Estimates, from a fitted model

For each compound: ML-estimated bulk modulus [GPa]; ML-estimated melting temperature T_m [kelvin]; ML-estimated polycrystalline Young's modulus [GPa]; ML-estimated room-temperature thermal conductivity [W/(m K)]
Cu<sub>3</sub>SO<sub>6</sub>, 66 1134 90 2.8
Mg2SrAs6Fe6, 69 1406 90 2.4
CoAl<sub>4</sub>Y, 103 1454 180 14
CuMnFe<sub>0.8</sub>Ga<sub>1.2</sub>As<sub>3</sub>H<sub>4</sub>O<sub>14</sub>, 84 1011 90 2.5
Pt<sub>2</sub>Mg, 174 1817 170 43
V2SiSn2Rh7, 210 1547 200 2.4
Mo<sub>0.97</sub>Zr<sub>0.03</sub>Br<sub>3</sub>, 13.7 721 21 1.4
Sb<sub>0.9</sub>As<sub>1.1</sub>, 45.2 866 71 9
Mn<sub>0.57</sub>Mg<sub>0.43</sub>Cr<sub>2</sub>O<sub>4</sub>, 198 2264 190 6.9
Bi<sub>2</sub>NiKI<sub>7</sub>Cl<sub>2</sub>, 14.7 640 19 0.35
tetragonal In<sub>2</sub>Ba<sub>3</sub>TeO<sub>5</sub> (P4/mmm), 76 1609 90 1.8
YSi3, 91 1356 130 19
C<sub>7</sub>Zr<sub>5</sub>, 213 2834 340 23
V<sub>2</sub>Cl<sub>14</sub>Os, 11.3 427 17 1.1
Ba2Na4SiGe2O10, 65 1430 80 1.5
Y<sub>2</sub>BeH<sub>8</sub>, 62 1142 110 4.3